Estimates for ideal, clean interfaces

Crystal; Method; Remark; Result
cubic GaSb(110) on cubic ScPdSb(110); ML-r²SCAN+rVV10; -; work of interfacial separation 1.88 J m-2
trirutile-type MgTa₂O₆(100) on cubic BP(100); ML-r²SCAN+rVV10; -; work of interfacial separation 1.97 J m-2
hexagonal Hf₂S(10-10) on body-centered cubic Nb(110); ML-r²SCAN+rVV10; -; work of interfacial separation 3.12 J m-2
face-centered cubic Ag(111) on monoclinic Ta₆S(001); ML-r²SCAN+rVV10; -; work of interfacial separation 2.96 J m-2
tetragonal ZrS(001) on trigonal Sb₂Te(0001); ML-r²SCAN+rVV10; -; work of interfacial separation 0.59 J m-2
face-centered cubic Rh(111) on tetragonal CuInSe₂(101); ML-r²SCAN+rVV10; this method failed a lab check: work of separation; work of interfacial separation 2.08 J m-2
trigonal SrMg₂Bi₂(0001) on tetragonal Pb₂ZrTiO₆(110) [perovskite (100)]; ML-r²SCAN+rVV10; -; work of interfacial separation 1.25 J m-2
rhombohedral perovskite CsGeI₃(11-20) on cubic ZnTe(110); ML-r²SCAN+rVV10; -; work of interfacial separation 0.29 J m-2
Pm-3m LaMg(110) on Pm-3m ThRh3(110); ML-r²SCAN+rVV10; -; work of interfacial separation 4.06 J m-2
monoclinic TaSb₂(001) on face-centered cubic Pb(111); ML-r²SCAN+rVV10; -; work of interfacial separation 1.66 J m-2
Nb(110)–NbB(010) interface; ML-r²SCAN+rVV10; this method has passed no lab check, and failed one on pairs that react; work of separation (WoS) 4.44 J m-2
face-centered cubic Pb(111) on tetragonal MgSiAs₂(001); ML-r²SCAN+rVV10; this method failed a lab check: work of separation; work of interfacial separation 0.92 J m-2
Fd-3m LaRu2(100) on P4/nmm LaCuOS(001); ML-r²SCAN+rVV10; this method failed a lab check: work of separation; work of interfacial separation 3.05 J m-2
Fd-3m YPt2(100) on P-3m1 MgAl2C2(0001); ML-r²SCAN+rVV10; this method failed a lab check: work of separation; work of interfacial separation 2.13 J m-2
R-3m CaCN2(11-20) on I4/m CsAgO(110); ML-r²SCAN+rVV10; -; work of interfacial separation 0.75 J m-2
hexagonal MoC(11-20) on α-W(110); ML-r²SCAN+rVV10; -; work of interfacial separation 5.38 J m-2
B2 YbIn(111) on body-centered cubic Nb(111); ML-r²SCAN+rVV10; -; work of interfacial separation 2.77 J m-2
Pm-3m LiTl(110) on Im-3m Fe(111); ML-r²SCAN+rVV10; -; work of interfacial separation 2.27 J m-2
Pm-3m SmRh(111) on P41212 SiO2(101); ML-r²SCAN+rVV10; this method failed a lab check: work of separation; work of interfacial separation 3.04 J m-2
tetragonal Nb₅Ge₃(110) on β-Co(100); ML-r²SCAN+rVV10; -; work of interfacial separation 4.58 J m-2
orthorhombic HfSi(210) on orthorhombic GeS(001); ML-r²SCAN+rVV10; this method failed a lab check: work of separation; work of interfacial separation 0.94 J m-2
Pnma LaYO3(100) on Fm-3m Cs2PbCl6(110); ML-r²SCAN+rVV10; -; work of interfacial separation 0.88 J m-2
cubic LaNi₂(111) on CsCl-type TbMg(111); ML-r²SCAN+rVV10; -; work of interfacial separation 2.68 J m-2
CuPd(110)–rutile-type SiO₂(110) interface; ML-r²SCAN+rVV10; this method failed a lab check: a work of adhesion's change between two substrates; work of separation (WoS) 0.81 J m-2
orthorhombic Ta₅B₆(010) on tetragonal AgYTe₂(001); ML-r²SCAN+rVV10; this method failed a lab check: work of separation; work of interfacial separation 1.12 J m-2
Fm-3m Rb2Se(110) on P21/c XeF4(10-2); ML-r²SCAN+rVV10; -; work of interfacial separation 1.57 J m-2
hexagonal close-packed Os(0001) on NaCl-type LaBi(100); ML-r²SCAN+rVV10; -; work of interfacial separation 2.49 J m-2
trigonal Ti₂O(10-10) on rhombohedral Bi₄Se₃(0001); ML-r²SCAN+rVV10; -; work of interfacial separation 3.07 J m-2
Ir(001) on HfSiO4(101) (zircon structure); ML-r²SCAN+rVV10; this method failed a lab check: a work of adhesion's change between two substrates; work of separation (WoS) 1.83 J m-2
cubic HfC(100) on cubic ScAl₃(110); ML-r²SCAN+rVV10; -; work of interfacial separation 1.94 J m-2
Fm-3m Pt(100) on Fddd TiSi2(001); ML-r²SCAN+rVV10; -; work of interfacial separation 5.15 J m-2
hexagonal TiB₂(10-11) on cubic InAs(111)A; ML-r²SCAN+rVV10; this method failed a lab check: work of separation; work of interfacial separation 1.47 J m-2